Surrogate-model predictions

| Crystal | Case | Functional | Remark | (0/1-) defect level below the bottom of the conduction band [eV] |
|---|---|---|---|---|
| m-HfO2 | Ca_Hf–N_i | surrogate HSE06 | shallow levels aren't counted | 3.19 |